compound, space group, system, method, surface energy [J/m²]
ScV5Ru6, Cmmm, (010) surface, ML-r2SCAN, 2.4
KFe(CO3)2, R3, (0001) surface, ML-r2SCAN+U+rVV10, 0.4
TbSnGe, Cmcm, (151) surface, ML-r2SCAN+rVV10, 1.1
triclinic PtTb6Br10(10-2), No. 2, -, ML-r2SCAN+rVV10, 0.3